# ML estimates for materials that may not exist (not simulated directly)

Sr12Ga14O33 (I-4), at 300 K
functional: ML-r2SCAN meta-GGA
κ_lat without phonon-isotope scattering: 1.4 W m-1 K-1

CuIn10MgO18 (P-3)
functional: ML-HSE06 hybrid DFT
estimated Eg: 1.4 eV